Task: estimate the ML-r²SCAN result for a (103)-oriented tetragonal Pd2Lu3Y surface in P4/mmm.
Answer: work function Φ 3.40 eV

Task: estimate the ML-r²SCAN result for amorphous Sn49Ga28Zr23 oxide (remark: a learned potential made the glass).
Answer: static relative permittivity 15.3

Q: What does ML-r2SCAN+rVV10 give for a neutral Se vacancy defect (VSe) in tetragonal Cu2AgSbSe4 in I-42m (Se-rich)?
A: The energy of formation is 1.02 eV.

Task: estimate the ML-r2SCAN+rVV10 result for the Mg(0001)–single-layer h-BN interface.
Answer: unrelaxed work of separation W_sep 0.19 J/m^2